Task: estimate the ML-r2SCAN with HSE06 band edges result for Te on Sb's site in Hf2Pd2AlSb [I-42d] (remark: further charges may be stable).
Answer: trap level Et − Ev (0/1+) 0.66 eV

Task: estimate the ML-r2SCAN+rVV10 result for Hf5Co6Sb5Se7 [Cmmm].
Answer: predicted bandgap 0.00 eV

Q: What does ML-r2SCAN+rVV10 and HSE06 give for RuFr2Br6 [Fm-3m]?
A: The electronic dielectric constant is 3.82.

Task: estimate the ML-DFT-r2SCAN result for ordered PtSe0.25S0.75 [I-42m].
Answer: electron band mass 0.84 mₑ